Estimates, from a fitted model

For each compound: ML-estimated melting point T_m [K]; ML-estimated enthalpy of formation from the elements [eV/at.]; ML-estimated Debye temperature θ_D [K]; ML-estimated bulk modulus K [GPa]; ML-estimated atomic volume [Å³/atom]
MgBi = 745 -0.27 159 35.3 29.1
CdSiSb2 = 824 -0.03 223 56 29.2
Pb0.68Cd0.32F2 = 1017 -2.35 231 62 15.54
Cs3TmBr6 = 1072 -2.19 119 13.4 41.4
LuAs2ClO4 = 1057 -2.15 307 56 15.47
CsLi4Te3 = 1126 -1.16 191 19.3 28.5
Na2Sn(AsS3)2 = 749 -0.62 223 24.2 23.5
Rb2Si3O15 = 725 -1.53 318 28.9 15.66
Zn3Bi2S2 = 1021 -0.46 187 52 24.2
Cs3Si7BBr20 = 475 -1.08 117 8.9 34.2
VCo = 1771 -0.18 415 199 12.21
TlZn2C3I5Br12 = 377 -0.32 103 8.8 34.8
zirconium monoiodide = 1497 -0.89 194 40.2 28.8
NbTl = 1451 0.13 229 119 20.5
tellurium tetrabromide = 451 -0.39 113 10.4 35.4
CaAl2(GeO4)2 = 1789 -2.82 456 86 13.59